| Compound | Space group | Theory | Drude plasma frequency [eV] |
|---|---|---|---|
| LaAl2Co2SiAu | P4/nmm, no. 129 | ML-r2SCAN meta-GGA | 3.72 |
| ZnAuF2 | R-3m | ML-r2SCAN meta-GGA | 4.83 |
| Fe4CoIr5 | Fm-3m, no. 225 | ML-r2SCAN meta-GGA | 4.38 |
| ThVGe2 | Pbcm, no. 57 | ML-r2SCAN meta-GGA | 1.88 |